Estimated by a model fitted to DFT

Within ML-predicted r2SCAN+rVV10, cubic ZrRu(100) on top of tetragonal PbBrF(001) (remark: this method failed a lab check: work of separation) is found to have an ideal work of separation of 1.57 J/m2.
Within ML-predicted r2SCAN+rVV10, the K(110)–TaN(001) (rock salt structure) interface (remark: this method has passed no lab check, and failed one on pairs that react) is found to have an ideal work of separation of 0.68 J/m2.